Machine-learning estimates, not calculations

hexagonal CuS(0001)/rhombohedral NaRhO2(0001) interface
functional: estimated r2SCAN+rVV10
remark: this method failed a lab check: work of separation
work of separation: 1.12 J/m²

hexagonal NbAu2(10-10)/orthorhombic CoAsS(010) interface
functional: estimated r2SCAN+rVV10
remark: this method failed a lab check: work of separation
work of separation: 3.11 J/m²

cubic HoTl(110)/tetragonal Ba4Sb2O(101) interface
functional: estimated r2SCAN+rVV10
remark: this method failed a lab check: work of separation
work of separation: 1.01 J/m²

orthorhombic IrSi(011)/tetragonal CaHBr(001) interface
functional: estimated r2SCAN+rVV10
remark: this method failed a lab check: work of separation
work of separation: 0.29 J/m²

P63/m Ti3Se4(11-20) on P6/mmm ZrB2(11-20)
functional: estimated r2SCAN+rVV10
work of separation: 1.43 J/m²

cubic Cr3Si(111)/hexagonal YGa2(0001) interface
functional: estimated r2SCAN+rVV10
work of separation: 3.36 J/m²

Fm-3m SrF2(110) on P-4m2 AlInP2(112) [zincblende (110)]
functional: estimated r2SCAN+rVV10
work of separation: 1.01 J/m²

Fd-3m LiZn(110) on P63mc InN(11-20)
functional: estimated r2SCAN+rVV10
remark: this method failed a lab check: work of separation
work of separation: 1.87 J/m²

cubic Al(111)/orthorhombic Ca2Ge(011) interface
functional: estimated r2SCAN+rVV10
remark: this method failed a lab check: work of separation
work of separation: 1.21 J/m²

Ce(001) on LaOBr(001) (matlockite structure)
functional: estimated r2SCAN+rVV10
remark: this method failed a lab check: a work of adhesion's change between two substrates
work of separation: 0.74 J/m²

cubic Li(100)/hexagonal Tm(0001) interface
functional: estimated r2SCAN+rVV10
work of separation: 1.46 J/m²

tetragonal Nb4O5(101)/orthorhombic Ag2BaSnS4(010) interface
functional: estimated r2SCAN+rVV10
remark: this method failed a lab check: work of separation
work of separation: 1.92 J/m²